Estimated by a model fitted to DFT

Within ML-predicted r2SCAN+rVV10, the Ir(110) (Fm-3m)/V2B3(010) (Cmcm) interface is found to have an ideal work of separation (W_sep) of 5.7 J/m².
Within ML-predicted r2SCAN+rVV10, the Cu3Au(100) (Pm-3m)/MoC(10-11) (P-6m2) interface is found to have an ideal work of separation (W_sep) of 3.4 J/m².
Within ML-predicted r2SCAN+rVV10, the TmMg(110) (Pm-3m)/NbRu(111) (P4/mmm) interface is found to have an ideal work of separation (W_sep) of 4 J/m².
the AlInAs2(100) (P-4m2) [zincblende (110)]/LaOCl(001) (P4/nmm) interface was studied in ML-predicted r2SCAN+rVV10, where its ideal work of separation (W_sep) equals 0.5 J/m².
Within ML-predicted r2SCAN+rVV10, O-terminated delafossite-structured PtCoO2(01−11) with a Be(0001) overlayer (remark: this method has passed no lab check, and failed one on pairs that react) is found to have a separation work of 3.4 J/m².
Within ML-predicted r2SCAN+rVV10, Pnma ZrPtGe(100) on Fm-3m Al(110) is found to have an ideal work of separation (W_sep) of 3 J/m².
Si-terminated caesium chloride-structured RuSi(111) with a Sc(0001) overlayer was studied in ML-predicted r2SCAN+rVV10 (remark: this method has passed no lab check, and failed one on pairs that react), where its separation work equals 3.9 J/m².
the V3B2(201) (P4/mbm)/CuAu3(110) (Pm-3m) interface was studied in ML-predicted r2SCAN+rVV10, where its ideal work of separation (W_sep) equals 3.4 J/m².
Cmcm ZrTe5(010) on R-3m TlBiTe2(0001) was studied in ML-predicted r2SCAN+rVV10 (remark: this method failed a lab check: work of separation), where its ideal work of separation (W_sep) equals 0.3 J/m².
Within ML-predicted r2SCAN+rVV10, P63/mmc SrIn2P2(0001) on P21/c SrBiO3(011) is found to have an ideal work of separation (W_sep) of 1.3 J/m².
Within ML-predicted r2SCAN+rVV10, Pnma Pd3B(110) on P-3m1 SrMg2Bi2(10-11) (remark: this method failed a lab check: work of separation) is found to have an ideal work of separation (W_sep) of 1.8 J/m².
Within ML-predicted r2SCAN+rVV10, the Cu2O(110) (Pn-3m)/MgMoN2(10-12) (P6_3/mmc) interface is found to have an ideal work of separation (W_sep) of 1.6 J/m².
the TaAs(101) (I4_1md)/LiC(101) (Immm) interface was studied in ML-predicted r2SCAN+rVV10 (remark: this method failed a lab check: work of separation), where its ideal work of separation (W_sep) equals 1 J/m².
Cmcm KCuO2(010) on Fm-3m NaI(100) was studied in ML-predicted r2SCAN+rVV10, where its ideal work of separation (W_sep) equals 0.2 J/m².
Within ML-predicted r2SCAN+rVV10, the Os(10-10) (P6_3/mmc)/Co2AlSi2(0001) (P-3m1) interface is found to have an ideal work of separation (W_sep) of 4.4 J/m².
Nb-terminated aluminium diboride-structured NbB2(0001) with a Ce(111) overlayer was studied in ML-predicted r2SCAN+rVV10 (remark: this method has passed no lab check, and failed one on pairs that react), where its separation work equals 3.5 J/m².
Within ML-predicted r2SCAN+rVV10, C49-structured ZrSi2(001) with a Cu(111) overlayer (remark: this method has passed no lab check, and failed one on pairs that react) is found to have a separation work of 2.8 J/m².
Within ML-predicted r2SCAN+rVV10, Fm-3m ZrC(100) on Pm-3m KMgF3(110) (remark: this method failed a lab check: work of separation) is found to have an ideal work of separation (W_sep) of 0.8 J/m².
Within ML-predicted r2SCAN+rVV10, the ZrAl3(001) (I4/mmm)/ScPd3(111) (Pm-3m) interface is found to have an ideal work of separation (W_sep) of 3.6 J/m².
Within ML-predicted r2SCAN+rVV10, the Cu6Sn5(110) (C2/c)/Os(10-11) (P6_3/mmc) interface is found to have an ideal work of separation (W_sep) of 4 J/m².
Within ML-predicted r2SCAN+rVV10, the Y3Ge5(010) (Fdd2)/ScPt3(100) (Pm-3m) interface is found to have an ideal work of separation (W_sep) of 3.5 J/m².
the LaPb3(110) (Pm-3m)/ScNiSb(110) (F-43m) interface was studied in ML-predicted r2SCAN+rVV10 (remark: this method failed a lab check: work of separation), where its ideal work of separation (W_sep) equals 1.4 J/m².
P63/mcm Hf5Si3(10-10) on Fm-3m YB12(100) was studied in ML-predicted r2SCAN+rVV10, where its ideal work of separation (W_sep) equals 4.6 J/m².
Within ML-predicted r2SCAN+rVV10, the CuAu3(111) (Pm-3m)/GaAsO4(0001) (P3_121) interface (remark: this method failed a lab check: work of separation) is found to have an ideal work of separation (W_sep) of 1.2 J/m².